Estimated by a model fitted to DFT

## hexagonal La2O3, nearest-neighbor pair of a zinc atom occupying a lanthanum site and a strontium atom occupying a lanthanum site
ML-predicted HSE06 results
remark: shallow levels aren't counted
E_C − ε(-1/-2): 4.26 eV

## beta-Si3N4 in P63/m, complex of substitutional sodium on the silicon sublattice and a zirconium atom occupying a silicon site
surrogate HSE06 results
remark: shallow levels aren't counted
+1/0 transition level relative to the CBM (downward): 5.32 eV

## HfZrO4 in Pc, complex of titanium substituting for zirconium and an extra, interstitial hydrogen atom, an ordered alloy
estimated HSE06 results
remark: shallow levels aren't counted
ε(+2/+1) measured down from the conduction band edge: 5.1 eV